Output of a DFT surrogate:

ML-r²SCAN+U gives GaAlSnO6 (space group P42nm) (at 300 K) a cutoff frequency for 50% of the phonon heat transport of 84.5 cm-1.
ML-r²SCAN+rVV10 predicts that Rh (111) in contact with W2C (111) (remark: this method failed a lab check) has a wetting angle of 50 deg.
ML-r²SCAN gives NiH4C4O4 (space group C2, No. 5) an energy separation ΔE to the next valence band of 0.254 eV.
ML-r²SCAN predicts that Y2Mn3RuSi4 (space group P-4m2, No. 115) has a shear-wave speed c_s of 3.83 km/s.